Machine-learning estimates, not calculations

| Compound | Theory | Remark | Work of separation [J/m^2] |
|---|---|---|---|
| Ag2O(110)/cubic CdS(110) interface | surrogate r2SCAN+rVV10 | - | 1.09 |
| NbRu(101)/Hf3Te2(001) interface | surrogate r2SCAN+rVV10 | - | 1.46 |
| I4/mcm Hf2Si(001) on P4/mmm Ba2Nb5O9(001) | surrogate r2SCAN+rVV10 | - | 2.93 |
| I41md NbP(101) on P63mc CdS(10-10) | surrogate r2SCAN+rVV10 | this method failed a lab check: work of separation | 1.44 |